Estimates from a network trained on simulations for real and hypothetical materials (not first-principles results).

| Compound | Space group | System | Method | Remark | Result |
|---|---|---|---|---|---|
| triclinic RbSbS2 | P-1, #2 | Se_Sb | ML-r²SCAN+rVV10 with HSE06 band edges | further charges may be stable | acceptor level (0/-1) above Ev 1.12 eV |
| Al0.25Ga0.75As0.5Sb0.5/Al0.25Ga0.75P0.6875Sb0.3125 interface (substrate: Al0.5625Ga0.4375Sb(001)) | - | - | ML-HSE06+SOC | this method failed a lab check | valence band lineup (Al0.25Ga0.75As0.5Sb0.5 measured from Al0.25Ga0.75P0.6875Sb0.3125) 0.01 eV |
| tetragonal Sc6SbN4 | I4/mmm, #139 | - | ML-r²SCAN, quasi-harmonic to first order | - | αV/3 at 300 K (r2SCAN) 9.0 ppm/K |
| a-Si0.74Hf0.26O0.545N0.97 | - | - | ML-r²SCAN with HSE06's shift | a learned potential made the glass; this method failed a lab check | estimated optical gap E_opt from Tauc extrapolation 3.95 eV |
| amorphous Ti47B26Mo27 | - | - | ML-DFT-r2SCAN | a learned potential made the glass; the modulus is about 15% above a fully relaxed glass's | elastic modulus (E) 165 GPa |
| amorphous 80.2SiO2·10.8Y2O3·9Al2O3 | - | - | an ML model of a learned potential | - | mass per unit volume 2.79 g/cm^3 |
| Zr45Pt38P17 amorphous alloy | - | - | ML-DFT-r2SCAN | a learned potential made the glass | density (d) 10.77 g/cm^3 |
| orthorhombic Np2CoRbS4 | Cmcm, #63 | (0 0 1) surface | ML-r²SCAN+rVV10 | - | work function 3.47 eV |
| IrTe2 contact on β-Ga2O3(100) | - | - | ML-DFT-r2SCAN | - | interfacial energy 1.24 J m⁻² |
| Ta2Ni contact on Si(110), with segregated Sn | - | - | ML-DFT-r2SCAN | - | interfacial energy 0.46 J m⁻² |
| Ga2Sn2O5 | Pnma | (001) surface | ML-r²SCAN+rVV10 | - | γ_surf 0.42 J m⁻² |
| Zn4CuB4Ir7 | Cm | - | ML-DFT-r2SCAN | - | intrinsic resistivity at 300 K 20.9 micro-ohm cm |
| tetragonal SnLiO2 | I4_1/amd, #141 | - | ML-DFT-r2SCAN | - | estimated bandgap energy 0.00 eV |
| cubic Zn3Ni20Si6 | Fm-3m, #225 | (1 1 1) surface | ML-RPBE | - | DFT (RPBE) adsorption energy for H* -0.51 eV |
| amorphous 35.1In2O3·50.7GeO2·14.2Ga2O3 | - | - | ML-DFT-r2SCAN | a learned potential made the glass | static k value 12.5 |
| monoclinic Mn5Zr3Se4 | Pm, #6 | - | ML-DFT-r2SCAN | - | E_form -0.76 eV per atom |